Machine-learning estimates, not calculations

## AgCoO2(0001) grown on TiO2(100) [P42/mnm]
estimated r²SCAN+rVV10 results
work of interfacial separation: 0.87 J m-2

## Cr5B3(101) grown on hexagonal C(0001)
estimated r²SCAN+rVV10 results
work of interfacial separation: 1.01 J m-2

## hexagonal CuAlO2(10-10) grown on ScVO4(101)
estimated r²SCAN+rVV10 results
work of interfacial separation: 1.06 J m-2

## brookite-structured TiO2(001)/K(110) interface
estimated r²SCAN+rVV10 results
remark: this method failed a lab check: a work of adhesion's change between two substrates
work of separation (WoS): 1.01 J m-2

## HfB2(10-11) grown on B(10-11)
estimated r²SCAN+rVV10 results
remark: this method failed a lab check: work of separation
work of interfacial separation: 3.82 J m-2

## P-6m2 LiPd(0001) on I4/mmm Sr4As2O(101)
estimated r²SCAN+rVV10 results
remark: this method failed a lab check: work of separation
work of interfacial separation: 1.42 J m-2

## YB-ended YB2(11−21)/Pb(001) interface
estimated r²SCAN+rVV10 results
remark: this method has passed no lab check, and failed one on pairs that react
work of separation (WoS): 1.3 J m-2

## Mo2C(101) grown on CuGaTe2(103)
estimated r²SCAN+rVV10 results
remark: this method failed a lab check: work of separation
work of interfacial separation: 2.58 J m-2

## Ca-ended CaZrO3(010)/Sn(100) interface
estimated r²SCAN+rVV10 results
remark: this method failed a lab check: a work of adhesion's change between two substrates
work of separation (WoS): 0.69 J m-2

## KCl(110) grown on ZrGeO4(112)
estimated r²SCAN+rVV10 results
work of interfacial separation: 0.59 J m-2

## ZrS(001) grown on SrIn2O4(001)
estimated r²SCAN+rVV10 results
remark: this method failed a lab check: work of separation
work of interfacial separation: 1.06 J m-2

## Mo3Ga(100) grown on rock-salt NbN(100)
estimated r²SCAN+rVV10 results
work of interfacial separation: 3.06 J m-2

## V3Si(100) grown on TiRe(100)
estimated r²SCAN+rVV10 results
work of interfacial separation: 5.61 J m-2

## YAlO3(001)/Ga(010) interface
estimated r²SCAN+rVV10 results
remark: this method failed a lab check: a work of adhesion's change between two substrates
work of separation (WoS): 1.03 J m-2

## Pd20Te7(01-12) grown on LaSF(001)
estimated r²SCAN+rVV10 results
remark: this method failed a lab check: work of separation
work of interfacial separation: 0.99 J m-2

## InBi(001) grown on AlAsO4(01-12)
estimated r²SCAN+rVV10 results
remark: this method failed a lab check: work of separation
work of interfacial separation: 0.75 J m-2

## NbC(100) grown on NiAl(110)
estimated r²SCAN+rVV10 results
work of interfacial separation: 2.03 J m-2

## Pb(100) grown on Bi2O3(10-1)
estimated r²SCAN+rVV10 results
remark: this method failed a lab check: work of separation
work of interfacial separation: 0.38 J m-2

## ZrIr3(110) grown on NbRh3(110)
estimated r²SCAN+rVV10 results
work of interfacial separation: 7.28 J m-2

## NiGe(011)/Ba(110) interface
estimated r²SCAN+rVV10 results
remark: this method has passed no lab check, and failed one on pairs that react
work of separation (WoS): 2.09 J m-2

## TaNi3(010) grown on ZnTe(110)
estimated r²SCAN+rVV10 results
remark: this method failed a lab check: work of separation
work of interfacial separation: 2.23 J m-2

## YMg(100) grown on HfIr3(100)
estimated r²SCAN+rVV10 results
work of interfacial separation: 4.88 J m-2

## Mg(0001) on SiO2(110) (rutile structure)
estimated r²SCAN+rVV10 results
remark: this method failed a lab check: a work of adhesion's change between two substrates
work of separation (WoS): 1 J m-2

## CoAsS(010) grown on SrMoO4(001)
estimated r²SCAN+rVV10 results
work of interfacial separation: 0.97 J m-2